| Formula | Symmetry | Functional | Interband ε2 at 1.25 eV |
|---|---|---|---|
| Ba9Ca14Zn12Si14 | R-3 | ML-r2SCAN meta-GGA | 13.8 |
| Li2Zr17BeZn16Cu4 | I4/mmm, no. 139 | ML-r2SCAN meta-GGA | 32.1 |
| HfAlNi2 | Fm-3m, no. 225 | ML-r2SCAN meta-GGA | 14.7 |
| Mo2Pd6Ag | P-6m2, no. 187 | ML-r2SCAN meta-GGA | 37.9 |